Estimates for ideal, clean interfaces

P42/n Nb3Si(100) covered by Fm-3m Th(110) by ML-estimated r2SCAN+rVV10 => work of separation 3.17 J m⁻²
F-43m GaSb(100) covered by Amm2 BaTiO3(100) by ML-estimated r2SCAN+rVV10 => work of separation 0.85 J m⁻²
P4/mmm FePd(101) covered by P63/mmc Os(0001) by ML-estimated r2SCAN+rVV10 => work of separation 4.92 J m⁻²
P63/mmc Co(10-11) covered by Cmcm NiB(111) by ML-estimated r2SCAN+rVV10 => work of separation 4.49 J m⁻²
I4122 CdAs2(100) on R3m MoS2(0001) by ML-estimated r2SCAN+rVV10 => work of separation 0.41 J m⁻²
I4/mcm TlSe(100) covered by Fm-3m Pt(111) by ML-estimated r2SCAN+rVV10 (remark: this method failed a lab check: work of separation) => work of separation 1.45 J m⁻²
Pca21 CoAsS(100) covered by Pnma Cr3C2(001) by ML-estimated r2SCAN+rVV10 (remark: this method failed a lab check: work of separation) => work of separation 3.14 J m⁻²
P4/nmm TaMoN(001) covered by Fm-3m Pt(110) by ML-estimated r2SCAN+rVV10 => work of separation 2.8 J m⁻²
P63/mmc Hf(0001) covered by C2/m CoGe(100) by ML-estimated r2SCAN+rVV10 => work of separation 4.29 J m⁻²
P213 OsSi(110) on Pm-3m RbHgF3(110) by ML-estimated r2SCAN+rVV10 => work of separation 2.25 J m⁻²
Fd-3m HfMo2(110) on R-3m Y2C(10-14) by ML-estimated r2SCAN+rVV10 => work of separation 2.9 J m⁻²
Pnma PtGe(011) covered by Fm-3m LaSe(100) by ML-estimated r2SCAN+rVV10 => work of separation 1.87 J m⁻²
P63/mmc Zn(0001) on Pnma GdAlO3(110) by ML-estimated r2SCAN+rVV10 (remark: this method failed a lab check: work of separation) => work of separation 0.76 J m⁻²
R-3m Sb(0001) covered by I4/mcm Ta2B(211) by ML-estimated r2SCAN+rVV10 => work of separation 1.98 J m⁻²
P63/m Ba4Ta2O9(0001) covered by 6H SiC(0001)A by ML-estimated r2SCAN+rVV10 => work of separation 0.87 J m⁻²
P63/mmc BN(0001) covered by P63/mcm Hf5Si3(0001) by ML-estimated r2SCAN+rVV10 (remark: this method failed a lab check: work of separation) => work of separation 0.91 J m⁻²